NiGe/CdSe (000-1) metal-semiconductor junction | ML-DFT (r2SCAN) | interfacial energy per unit area (γ_int) 1.1 J/m^2
Ag/GaP (001) metal-semiconductor junction | ML-DFT (r2SCAN) | interfacial energy per unit area (γ_int) 1.0 J/m^2
ZrCu5 on AlGaN2(10-10) | ML-DFT (r2SCAN) | interfacial energy per unit area (γ_int) 0.5 J/m^2
Ni2Ga3/diamond (110) metal-semiconductor junction | ML-DFT (r2SCAN) | interfacial energy per unit area (γ_int) 4.3 J/m^2
ScNi2/diamond (110) metal-semiconductor junction | ML-DFT (r2SCAN) | interfacial energy per unit area (γ_int) 3.6 J/m^2
YAu/SiGe (001) metal-semiconductor junction | ML-DFT (r2SCAN) | interfacial energy per unit area (γ_int) 0.0 J/m^2
Ni2B/Si (001) metal-semiconductor junction, with Te segregated at the interface | ML-DFT (r2SCAN) | interfacial energy per unit area (γ_int) 0.8 J/m^2
Ca2In/diamond (110) metal-semiconductor junction | ML-DFT (r2SCAN) | interfacial energy per unit area (γ_int) 3.9 J/m^2
Re on InAs(001) | ML-DFT (r2SCAN) | interfacial energy per unit area (γ_int) 1.4 J/m^2
LaGe on CdSe(10-10) | ML-DFT (r2SCAN) | interfacial energy per unit area (γ_int) -1.4 J/m^2
Sc5Si3/Si (001) metal-semiconductor junction, with Ti segregated at the interface | ML-DFT (r2SCAN) | interfacial energy per unit area (γ_int) 0.6 J/m^2
Pt3Ga on GaAs(110) | ML-DFT (r2SCAN) | interfacial energy per unit area (γ_int) 0.4 J/m^2
Pd2Si on ZnSe(001) | ML-DFT (r2SCAN) | interfacial energy per unit area (γ_int) 1.2 J/m^2
CaSi on AlGaN2(10-10) | ML-DFT (r2SCAN) | interfacial energy per unit area (γ_int) 0.9 J/m^2
Ti2Pd3/BeTe (110) metal-semiconductor junction | ML-DFT (r2SCAN) | interfacial energy per unit area (γ_int) 0.5 J/m^2
PtSi/diamond (001) metal-semiconductor junction | ML-DFT (r2SCAN) | interfacial energy per unit area (γ_int) 3.9 J/m^2